# Surrogate-model predictions for known or invented materials (not calculations)

Q: What does ML-DFT-r2SCAN give for the V6Si2O11(010) surface (C2/m)?
A: The E_vac − EF is 3.88 eV.

Q: What does ML-DFT-r2SCAN give for the crystalline HfNbN2/a-SiO2 interface (remark: a learned potential made the glass)?
A: The ideal work of separation with unrelaxed surfaces is 0.48 J/m2.

Q: What does ML-DFT-r2SCAN give for amorphous Ta48Ti32B20 (remark: a learned potential made the glass)?
A: The ΔEf is -0.08 eV/atom.

Q: What does ML-DFT-r2SCAN give for LaNiZnGe2 (P4/nmm)?
A: The modulus of rigidity is 56 GPa.

Task: estimate the ML-r²SCAN+rVV10 result for R-3m PtTe(0001) on P63/mmc C(0001) (remark: this method failed a lab check).
Answer: W_sep 0.35 J/m2

Q: What does ML-r²SCAN+rVV10 with HSE06 band edges give for the K(Na) defect in K2NaLiSe2 (Pnma) (Δμ at the growth limit of lowest defect ΔHf) (remark: further charges may be stable)?
A: The defect formation energy E^f for a mid-gap Fermi level is 0.31 eV.

Q: What does ML-DFT-r2SCAN give for Ag3TcCl2F6 (C2/m)?
A: The unscreened plasma frequency is 0.93 eV.

Task: estimate the ML-DFT-r2SCAN result for a-SiO2/a-HfO2 (oxide layer: 50% C + 50% Pm) (remark: a learned potential made the glass; this method failed a lab check; the HfO2 is largely crystalline).
Answer: ΔVt -0.516 V

Q: What does ML-r²SCAN+rVV10 give for glassy GeTeS (atomic ratio Ge:Te:S = 12:55:33) (remark: a learned potential made the glass)?
A: The ΔEf is 0.00 eV/atom.

Q: What does an ML model of a dielectric-dependent hybrid + spin-orbit coupling give for Sr0.5Ca0.5TiO3/La0.5Y0.5ScO3 on KTaO3(001) (remark: this method failed a lab check)?
A: The valence band discontinuity ΔEv (positive if higher in Sr0.5Ca0.5TiO3) is 0.22 eV.

Task: estimate the ML-r²SCAN+rVV10 result for the Sc2C(100) surface (Fd-3m).
Answer: E_vac − EF 3.19 eV

Q: What does ML-r²SCAN+rVV10 give for monolayer ZrS2 on NiSi2(111)?
A: The work of separation without relaxation is 0.72 J/m2.

Task: estimate the ML-r²SCAN+rVV10 result for Ca3BiN(110) covered by SiO2(001) (P4_12_12) (remark: this method failed a lab check).
Answer: W_sep 2.39 J/m2

Task: estimate the ML-r²SCAN with HSE06 band edges result for the V(In) defect in BaCu3InS4 (Ama2) (Δμ at the growth limit of lowest defect ΔHf) (remark: further charges may be stable).
Answer: defect formation energy E^f for a mid-gap Fermi level 0.67 eV

Q: What does ML-DFT-r2SCAN give for Pd5InAs (P4/mmm)?
A: The unscreened plasma frequency is 3.37 eV.

Q: What does ML-r²SCAN+rVV10 with HSE06 band edges give for cubic CdS(110) grown on LiRhO2(10-14)?
A: The valence band discontinuity ΔEv (positive if higher in CdS) is -0.53 eV.

Q: What does ML-r²SCAN+rVV10 give for the (100) surface of LiH3S2O6 (P21/c)?
A: The ionization potential (IP) is 7.33 eV.

Task: estimate the ML-DFT-r2SCAN result for the Ti2Si3P3(010) surface (Ama2).
Answer: E_vac − EF 4.74 eV

Q: What does ML-r²SCAN+rVV10 with HSE06 band edges give for RbNdS2(10-14) grown on CaS(100) (remark: 4f levels left out)?
A: The valence band discontinuity ΔEv (positive if higher in RbNdS2) is 0.03 eV.

Q: What does ML-HSE06 + spin-orbit coupling give for the InP–Si0.78125Ge0.09375Sn0.125 heterointerface, (110) orientation, at the in-plane lattice constant of GaAs (remark: this method failed a lab check)?
A: The conduction band discontinuity ΔEc (positive if higher in Si0.78125Ge0.09375Sn0.125) is -0.13 eV.

Q: What does ML-DFT-r2SCAN give for an isolated S solute atom in Sb (P6_3/mmc)?
A: The solution enthalpy referenced to the pure solute element is 0.26 eV.

Q: What does ML-r²SCAN+rVV10 give for glassy Si–La–O (23.9 at.% Si, 11.3 at.% La and 64.8 at.% O) (remark: a learned potential made the glass)?
A: The dens. is 3.81 g/cm³.

Q: What does ML-DFT-r2SCAN give for the BeTe(001)–Re interface?
A: The interfacial energy σ is 1.97 J/m2.

Task: estimate the ML-r²SCAN+rVV10 with HSE06 band edges result for Fm-3m NaBr(100) on F-43m AgI(111)B.
Answer: valence band discontinuity ΔEv (positive if higher in NaBr) -1.47 eV